Estimates, from a fitted model

For each compound: ML-estimated indentation hardness [GPa]; ML-estimated bulk modulus [GPa]; ML-estimated Debye characteristic temperature [K]
MnPbO3: 5.1 91 327
Ge3Rh2Y3 (Cmcm): 5.7 107 332
Ge0.97Ti0.02Bi0.02O0.25Te0.75: 1.48 30.6 194
MnAsS: 3.38 54 322
Co1.6Cr0.4FeGe: 6.1 197 400
Zr2N3: 19.7 222 605
Ti0.8W0.2C: 33.5 271 795
NbW2 (Fd-3m): 8.9 286 329
Al1.82P0.18Ge (Pa-3): 5.6 75 380
CuSnPdS4: 3.04 76 274
V2.82Ge1.18: 8.3 169 499
MnGe2: 4.69 93 390
ZnGa4Se7: 3.21 47.0 250
Pd17S18: 3.85 120 284
SrSmCuSe3 (Pnma): 2.24 51 228
Mo17C31: 28.4 354 904